Q: What does ML-DFT-r2SCAN give for amorphous Fe56B16Co24Hf4 (remark: a learned potential made the glass; the modulus is about 15% above a fully relaxed glass's)?
A: The modulus of elasticity in tension is 165 GPa.

Q: What does ML-DFT-r2SCAN give for AgBa2GaS4 in I-42m?
A: The static ε_r is 13.